{"formula": "C12H10Cl2N2S6", "sg": "P-1", "xc": "ML-r²SCAN+rVV10", "stiffness coefficient c12 [GPa]": 9}
{"formula": "ZnGa4Sn", "sg": "P6/mmm", "xc": "ML-r2SCAN", "stiffness coefficient c12 [GPa]": 54}
{"formula": "V3In2C", "sg": "I4mm", "xc": "ML-r2SCAN", "stiffness coefficient c12 [GPa]": 57}
{"formula": "hexagonal YSb (yttrium antimonide)", "sg": "P63/mmc", "xc": "ML-r²SCAN+rVV10", "stiffness coefficient c12 [GPa]": 43}
{"formula": "tetragonal Hf2IrPtCu2Al2", "sg": "P-4m2", "xc": "ML-r2SCAN", "stiffness coefficient c12 [GPa]": 118}
{"formula": "triclinic C14H6Dy2Rb2S18", "sg": "P-1", "xc": "ML-r²SCAN+rVV10", "stiffness coefficient c12 [GPa]": 10}
{"formula": "orthorhombic YMgTiB6", "sg": "Immm", "xc": "ML-r2SCAN", "stiffness coefficient c12 [GPa]": 72}
{"formula": "Sr4LaO7", "sg": "Cmc21", "xc": "ML-r2SCAN", "stiffness coefficient c12 [GPa]": 54}